Surrogate-model predictions (not first-principles results).

crystal	functional	interface energy [J/m²]
YNi on AlP(110)	ML-r2SCAN meta-GGA	-0.85
YCu2 on GaSb(001)	ML-r2SCAN meta-GGA	-0.59
CaPb3 on Ge(001)	ML-r2SCAN meta-GGA	0.28
CaMg2/CdS (0001) contact	ML-r2SCAN meta-GGA	-2.65
Ti3Cu4/GaN (000-1) contact	ML-r2SCAN meta-GGA	-0.23
ScNi2 on 3C-SiC(001)	ML-r2SCAN meta-GGA	1.36
ErGa3 on SiGe(001)	ML-r2SCAN meta-GGA	0.54
Ti5Te4/AlN (10-10) contact	ML-r2SCAN meta-GGA	1.79
Nb3Te/GaN (10-10) contact	ML-r2SCAN meta-GGA	1.04
Au3Zn on BAs(110)	ML-r2SCAN meta-GGA	1.13
Fe/In2AsP (001) contact	ML-r2SCAN meta-GGA	2.72
ZrGe/InAlAs2 (110) contact	ML-r2SCAN meta-GGA	0.66
Hf/GaN (000-1) contact	ML-r2SCAN meta-GGA	-3.44
Ti3Cu4/InP (100) contact	ML-r2SCAN meta-GGA	-0.79
Ta2Si/GaAs (110) contact	ML-r2SCAN meta-GGA	1.42
MoN/Si (111) contact	ML-r2SCAN meta-GGA	-3.13
Nb3Ga2 on c-BN(110)	ML-r2SCAN meta-GGA	3.92
CaSi/3C-SiC (100) contact	ML-r2SCAN meta-GGA	1.77
Ni3Sb/InGaAs2 (001) contact	ML-r2SCAN meta-GGA	0.68
Sn/GaAs (110) contact	ML-r2SCAN meta-GGA	0.51
Nb3Os/Ge (111) contact	ML-r2SCAN meta-GGA	0.66
In/diamond (110) contact	ML-r2SCAN meta-GGA	4.07
V2C on β-Ga2O3(100)	ML-r2SCAN meta-GGA	0.39
ZrRuSi/GaN (000-1) contact	ML-r2SCAN meta-GGA	0.31